Estimated by a model fitted to DFT

4H-SiC [P6_3mc, hexagonal], F interstitial neighboring a substitutional S impurity at the Si site by estimated DFT-HSE06 (remark: shallow levels aren't counted) => transition level above valence band (0/-1) 2.63 eV